Machine-learning estimates, not calculations

compound & theory & remark & W$_{sep}$ [J/m2] \\
\hline
hexagonal LaZn$_{5}$(10-10)/kesterite-type Cu$_{2}$ZnSnS$_{4}$(100) interface & ML-r²SCAN+rVV10 & this method failed a lab check: work of separation & 2.03 \\
body-centered cubic Na(110)/orthorhombic Ag$_{2}$BaSnS$_{4}$(010) interface & ML-r²SCAN+rVV10 & this method failed a lab check: work of separation & 1.09 \\
tetragonal Cr$_{5}$B$_{3}$(101)/GdFeO3-type SrRuO$_{3}$(010) interface & ML-r²SCAN+rVV10 & - & 4.85 \\
hexagonal ScB$_{2}$(10-11)/cubic MgAu(110) interface & ML-r²SCAN+rVV10 & - & 2.46 \\
tetragonal NbP(001)/orthorhombic Pd$_{3}$Te$_{2}$(010) interface & ML-r²SCAN+rVV10 & - & 3.24 \\
P213 CoSi(110) on P63/mcm Hf5Ge3(10-10) & ML-r²SCAN+rVV10 & - & 4.02 \\
orthorhombic PtGe$_{2}$(101)/cubic Mg$_{2}$Ge(110) interface & ML-r²SCAN+rVV10 & this method failed a lab check: work of separation & 1.81 \\
antifluorite Rh$_{2}$P(110)/cubic Mg$_{2}$Ge(111) interface & ML-r²SCAN+rVV10 & this method failed a lab check: work of separation & 2.01 \\
Pm-3m Cu3Au(110) on Fm-3m Cu(100) & ML-r²SCAN+rVV10 & - & 3.4 \\
TiSi$_{2}$(010) [Fddd]/hexagonal AuSn(10-11) interface & ML-r²SCAN+rVV10 & - & 2.02 \\
cubic TiC(100)/rhombohedral NiS(10-11) interface & ML-r²SCAN+rVV10 & - & 1.77 \\
P63/mmc PtSb(10-10) on P-3m1 Ni2In3(01-11) & ML-r²SCAN+rVV10 & - & 1.59 \\
pyroxene-type BiGaO$_{3}$(001)/orthorhombic TcP$_{3}$(100) interface & ML-r²SCAN+rVV10 & - & 1.1 \\
trigonal SnS$_{2}$(0001)/rhombohedral AgScO$_{2}$(01-12) interface & ML-r²SCAN+rVV10 & - & 0.46 \\
hexagonal NbN(10-10)/cubic AlAs(110) interface & ML-r²SCAN+rVV10 & this method failed a lab check: work of separation & 1.06 \\
P63/mmc Ru(0001) on Cmc21 Zn2PN3(100) & ML-r²SCAN+rVV10 & this method failed a lab check: work of separation & 1.88 \\
β-Co(100)/rhombohedral NaInS$_{2}$(10-14) interface & ML-r²SCAN+rVV10 & this method failed a lab check: work of separation & 1.7 \\
orthorhombic FeAl$_{3}$Si$_{2}$(100)/rhombohedral double perovskite Ba$_{2}$BiSbO$_{6}$(01-12) interface & ML-r²SCAN+rVV10 & this method failed a lab check: work of separation & 1.15 \\
P63/mmc Sr(10-11) on P63/mmc Cd(10-10) & ML-r²SCAN+rVV10 & - & 1.46 \\
MAX-phase Zr$_{2}$InN(0001)/monoclinic TaAs$_{2}$(10-1) interface & ML-r²SCAN+rVV10 & - & 3.36 \\
orthorhombic HfSi$_{2}$(010)/body-centered cubic Li(110) interface & ML-r²SCAN+rVV10 & - & 2.36 \\
rutile-type RuO$_{2}$(100)/cubic BP(110) interface & ML-r²SCAN+rVV10 & this method failed a lab check: work of separation & 4.66 \\
orthorhombic Nb$_{2}$C(100)/hexagonal Pt$_{2}$Ge(10-11) interface & ML-r²SCAN+rVV10 & - & 4.14 \\
monoclinic Y$_{2}$SiO$_{5}$(10-1)/rhombohedral BaNiF$_{6}$(11-20) interface & ML-r²SCAN+rVV10 & - & 0.98 \\